Approximate values from a learned model for real and hypothetical materials (not calculations)

amorphous Si34Sb18W48; ML-r²SCAN+rVV10 (remark: a learned potential made the glass); Young's modulus: 138 GPa
amorphous 73TiO2–27CaO (mol%); ML-r²SCAN+rVV10 (remark: a learned potential made the glass); Young's modulus: 105 GPa
amorphous 64.5SrO–28ZnO–7.5Al2O3 (mol%); ML-r²SCAN+rVV10 (remark: a learned potential made the glass); Young's modulus: 63 GPa
amorphous 27.6B2O3–50.7SiO2–14.9Sc2O3–6.7P2O5 (mol%); ML-r²SCAN+rVV10 (remark: a learned potential made the glass); Young's modulus: 56 GPa
amorphous 32.5Al2O3–50.3TiO2–17.2ZrO2 (mol%); ML-r²SCAN+rVV10 (remark: a learned potential made the glass); Young's modulus: 142 GPa
amorphous Sb18Sn82; ML-r²SCAN+rVV10 (remark: a learned potential made the glass); Young's modulus: 44 GPa
amorphous H71W29; ML-DFT-r2SCAN (remark: a learned potential made the glass; the modulus is about 15% above a fully relaxed glass's); Young's modulus: 120 GPa
amorphous 57HfO2–30BaO–13TiO2 (mol%); ML-r²SCAN+rVV10 (remark: a learned potential made the glass); Young's modulus: 87 GPa
amorphous 47.1Y2O3–52.9GeO2 (mol%); ML-r²SCAN+rVV10 (remark: a learned potential made the glass); Young's modulus: 102 GPa
amorphous Si20Se80; ML-r²SCAN+rVV10 (remark: a learned potential made the glass); Young's modulus: 11 GPa
amorphous 39.9Al2O3–43.4ZrO2–16.8TiO2 (mol%); ML-r²SCAN+rVV10 (remark: a learned potential made the glass); Young's modulus: 145 GPa
amorphous H26C36B21N17 (density 2.820 g/cm³); ML-r²SCAN+rVV10 (remark: a learned potential made the glass); Young's modulus: 475 GPa
amorphous Ti45Mo40B15; ML-DFT-r2SCAN (remark: a learned potential made the glass; the modulus is about 15% above a fully relaxed glass's); Young's modulus: 137 GPa
amorphous Ge47As31Se22; ML-r²SCAN+rVV10 (remark: a learned potential made the glass); Young's modulus: 44 GPa
amorphous 45.5BaO–40.9SiO2–13.6B2O3 (mol%); ML-r²SCAN+rVV10 (remark: a learned potential made the glass); Young's modulus: 46 GPa
amorphous Ga46Ba33Se21; ML-r²SCAN+rVV10 (remark: a learned potential made the glass); Young's modulus: 39 GPa